Rough figures, taken from calculations and perturbed at random.

The approximate r²SCAN (Ansatz, unrelaxed, k points: 4) result for the change in n-type Schottky barrier height of Ga substituting for Si on the film side of the interface between Si and amorphous Ti0.50Si0.50 (sample 6, site 1, coordinated by 2 Ti and 4 Si) is about 0.0 eV.
Within the approximate r²SCAN with HSE06 band edges approximation, the Schottky barrier Φ_n for Ni2In on In2AsP(001) (remark: this method failed its lab check) takes the value about -0.3 eV.
Using approximate DFT-r2SCAN, we find that the rigid work of separation for crystalline HfTiN2 on amorphous Al2O3 with 2 O/nm² between them (remark: a learned potential made the glass) is 3.37 J m-2.
We consider vacancy-mediated F diffusion on the N sublattice in wurtzite gallium nitride (q = +3) (remark: The guest and the vacancy have formal charges of one sign, so they may repel, and be kept together only by the definition), for which the approximate DFT-r2SCAN E_mig within the (0 0 1) plane is about 3.2 eV.
Evaluating the metastable (+7/+6) CTL above the VBM for N on O's site next to a vacancy of O in HfZrO4 (Pc, an ordered alloy) (remark: the host may rearrange around N_O–v_O(+7); N_O–v_O(+7) may not be converged; a level of N_O–v_O may be missing) with approximate DFT-HSE06 gives about 1.0 eV.
We consider a substitutional O impurity at the N site paired with a substitutional O impurity at the N site in hexagonal gallium nitride, for which the approximate DFT-HSE06 pairing energy for neutral defects (positive means attraction) is about -0.35 eV.
The approximate DFT-HSE06 pairing energy for Fermi level at the valence band maximum (positive means attraction) for a substitutional Mg impurity at the Ga site paired with a substitutional Te impurity at the P site in zinc-blende gallium phosphide is about 0.53 eV.
Estimated impurity energy on the As sublattice in the first atomic plane of Al0.25Ga0.75As, referenced to the principal interfacial site for Sb substituting for As at the Al0.25Ga0.75As/GaAs(001) heterointerface (areal density 1.56 × 10¹⁴ cm⁻²) (approximate DFT-r2SCAN): about 0.07 eV.
As for Pb in place of Si at the interface of GaP on Si(001) (1.69×10¹⁴ per cm²), the interfacial segregation energy (Si bulk reference) with approximate DFT-r2SCAN comes out at about -0.03 eV.
The approximate DFT-r2SCAN functional places the upper-bound estimate of the three-dimensional migration energy barrier for W interstitial migration in wurtzite aluminum nitride (q = +2, unpaired electrons: 2) at about 2.4 eV.
Using approximate DFT-r2SCAN, we find that the migration barrier E_m in the [0 0 1] direction for Cu interstitial migration in α-quartz silica (q = +1) is 0.01 eV.
For a substitutional F impurity at the O site paired with a substitutional Zn impurity at the Al site in corundum (alumina), the metastable (−1/−2) CTL below the CBM expected from approximate DFT-HSE06 is about 1.71 eV.
Next is interstitial H next to interstitial H in C (Fd-3m), where approximate DFT-HSE06 puts the pairing energy for neutral defects (positive means attraction) at 2.67 eV.
For substitutional Mg on the Ga or In site at the In0.5Ga0.5P/GaAs(001) heterointerface (areal density 1.56 × 10¹⁴ cm⁻²), the energy change on moving the impurity from the interior of GaAs to the interior of In0.5Ga0.5P at the approximate DFT-HSE06 level of theory is -0.09 eV.
For reference, the approximate DFT-HSE06 pairing energy for neutral defects (positive means attraction) for Sr on Hf's site next to Sr on Hf's site in monoclinic HfO2 (P21/c) (remark: the host may rearrange around Sr_Hf–Sr_Hf(0); the host may rearrange around Sr_Hf(0)) is 1.48 eV.
